These notes report only estimates from a machine-learned model of what the named methods would give, not calculations or measurements. Some random noise has been added.

At the ML-estimated HSE06 level, the pair binding energy (neutral defects, positive = bound) for a complex of N substituting for Si and B substituting for Si in zincblende Si0.5Ge0.5 (ordered alloy) is about 0.5 eV.
The entry for a pair made of bromine incorporated on the silicon sublattice and strontium incorporated on the silicon sublattice in zinc-blende Si0.5Ge0.5 (F-43m, alloy in an ordered configuration) records the ML-estimated HSE06 binding energy (positive if they attract) (between neutral defects) as 1.77 eV.
The binding energy (positive if they attract) (between neutral defects) obtained with ML-estimated HSE06 for the arsenic–nitrogen complex (As_Si–Nᵢ) in zinc-blende Si₀.₅Ge₀.₅ (ordered mixed crystal) is about 0.8 eV.
In this work, the association energy (positive = bound) for neutral pair from neutral constituents for zirconium substituting for germanium paired with carbon substituting for silicon in zinc-blende Si<sub>0.5</sub>Ge<sub>0.5</sub> (F-43m, ordered alloy) at the ML-estimated HSE06 level is 1.4 eV.
In this work, the sequential binding energy (energy with which the preformed neutral cluster holds one further neutral interstitial) for one Zr atom in an interstitial position trapped by the vacancy-centred Sb4V cluster in germanium at the ML-estimated HSE06 level is 1.7 eV.
If you need the binding energy E<sub>b</sub> (> 0 is attractive) for neutral pair from neutral constituents for a Ca–Pd defect pair (Ca<sub>Ge</sub>–Pd<sub>Ge</sub>) in zinc-blende SiGe (#216, ordered mixed crystal), ML-estimated HSE06 gives about 1.2 eV.
What does ML-estimated HSE06 give for the E_bind for neutral defects (> 0 is attractive) of the Zn interstitial next to the S interstitial (Zn(i)–S(i)) in zinc-blende Si0.5Ge0.5 (an ordered alloy)? 1.6 eV.
[ML-estimated HSE06] The interstitial detachment energy (cost of moving the added interstitial far from the cluster, all species neutral) for an interstitial Fe atom trapped by a single S3V defect in diamond cubic Si (Fd-3m) is 1.4 eV.
ML-estimated HSE06 Eb (positive means attraction) for neutral pair from neutral constituents for an interstitial oxygen atom neighboring substitutional silver in Si: 0.1 eV.
Next is interstitial boron next to interstitial carbon in zincblende Si0.5Ge0.5 (F-43m, #216, ordered alloy), where ML-estimated HSE06 puts the binding energy of the complex (positive means attraction) for neutral defects at 2.84 eV.
For a system consisting of the N_i–Nb_i center in diamond cubic Si (Fd-3m), the ML-estimated HSE06 binding energy (positive if they attract) (between neutral defects) is 2.07 eV.
Based on ML-estimated HSE06, the association energy (neutral defects, isolated defects minus complex) for Sr on Ge's site next to Sr on Ge's site in diamond-cubic Ge (Fd-3m) is estimated at 2.4 eV.
When the C_i–Li_Ge pair in diamond-cubic Ge is treated with ML-estimated HSE06, the pair binding energy for neutral pair from neutral constituents (isolated defects minus complex) is about 2.93 eV.
Note on the Br_Si–Br_Si center in diamond cubic Si (Fd-3m): Eb (positive means attraction) for neutral defects with ML-estimated HSE06 is 2.6 eV.
Modelling H_{i}-Na_{i} in zinc blende Si0.5Ge0.5 (F-43m, atomically ordered alloy) with ML-estimated HSE06, one finds that the binding energy (neutral pair from neutral constituents, > 0 is attractive) is 1.14 eV.
